{"compound": "ScNiN2", "space_group": "P4/nmm", "method": "ML-r2SCAN", "absorptive part ε2 of the interband dielectric function averaged from 800 to 2500 nm": 22.3}
{"compound": "MnPt4Zn5", "space_group": "Pmma", "method": "ML-r2SCAN", "absorptive part ε2 of the interband dielectric function averaged from 800 to 2500 nm": 40.1}
{"compound": "LiCo4Si8", "space_group": "Pm-3m", "method": "ML-r2SCAN", "absorptive part ε2 of the interband dielectric function averaged from 800 to 2500 nm": 22.7}
{"compound": "Sr2Ni3Ge3B3", "space_group": "P1", "method": "ML-r2SCAN", "absorptive part ε2 of the interband dielectric function averaged from 800 to 2500 nm": 25.4}
{"compound": "CaPt3Si", "space_group": "I4mm", "method": "ML-r2SCAN", "absorptive part ε2 of the interband dielectric function averaged from 800 to 2500 nm": 35.9}
{"compound": "CaLa3Cu4SiP5", "space_group": "P4/nmm", "method": "ML-r2SCAN", "absorptive part ε2 of the interband dielectric function averaged from 800 to 2500 nm": 12.1}
{"compound": "PdCuPo4", "space_group": "C2/m", "method": "ML-r2SCAN", "absorptive part ε2 of the interband dielectric function averaged from 800 to 2500 nm": 61.4}
{"compound": "In7Si2", "space_group": "P-3m1", "method": "ML-r2SCAN", "absorptive part ε2 of the interband dielectric function averaged from 800 to 2500 nm": 68.0}
{"compound": "Sc6GeS5", "space_group": "C2/m", "method": "ML-r2SCAN", "absorptive part ε2 of the interband dielectric function averaged from 800 to 2500 nm": 4.9}
{"compound": "Y8As4Ge3S", "space_group": "R-3m", "method": "ML-r2SCAN", "absorptive part ε2 of the interband dielectric function averaged from 800 to 2500 nm": 16.0}
{"compound": "La8Sc8SiSn7C4", "space_group": "C2", "method": "ML-r2SCAN", "absorptive part ε2 of the interband dielectric function averaged from 800 to 2500 nm": 17.0}
{"compound": "PdIn9Bi2", "space_group": "P4/mmm", "method": "ML-r2SCAN", "absorptive part ε2 of the interband dielectric function averaged from 800 to 2500 nm": 79.8}
{"compound": "V4AlC2S", "space_group": "P-6m2", "method": "ML-r2SCAN", "absorptive part ε2 of the interband dielectric function averaged from 800 to 2500 nm": 36.4}
{"compound": "Al4NiCu", "space_group": "Pm", "method": "ML-r2SCAN", "absorptive part ε2 of the interband dielectric function averaged from 800 to 2500 nm": 37.3}
{"compound": "Sc4Ru3Al", "space_group": "I4/mmm", "method": "ML-r2SCAN", "absorptive part ε2 of the interband dielectric function averaged from 800 to 2500 nm": 39.1}
{"compound": "Hf3Co2Zn3", "space_group": "Cmcm", "method": "ML-r2SCAN", "absorptive part ε2 of the interband dielectric function averaged from 800 to 2500 nm": 45.7}